a-SiO$_{2}$/a-HfO$_{2}$ (oxide layer: 75% La + 25% Ti) | ML-DFT (r2SCAN) (remark: a learned potential made the glass; this method failed a lab check; the HfO2 is largely crystalline) | threshold voltage shift: -0.496 V
a-SiO$_{2}$/a-HfO$_{2}$ (oxide layer: 50% Cs + 50% Ra) | ML-DFT (r2SCAN) (remark: a learned potential made the glass; this method failed a lab check; the HfO2 is largely crystalline) | threshold voltage shift: -1.801 V
amorphous SiO2/HfO2 with an oxide layer of 50% Lu and 50% Zr | ML-DFT (r2SCAN) (remark: a learned potential made the glass; this method failed a lab check; the HfO2 is largely crystalline) | threshold voltage shift: -0.143 V
a-SiO$_{2}$/a-HfO$_{2}$ (oxide layer: 50% Mg + 50% Sm) | ML-DFT (r2SCAN) (remark: a learned potential made the glass; this method failed a lab check; the HfO2 is largely crystalline) | threshold voltage shift: -0.430 V